Estimates from a network trained on simulations for known or invented materials (not calculations)

compound; symmetry; system; functional; formation energy of a close antisite pair [eV]
Cs2RbErO3; C2/m; Rb–Er antisite pair, charge: 0; ML-DFT-r2SCAN; 1.67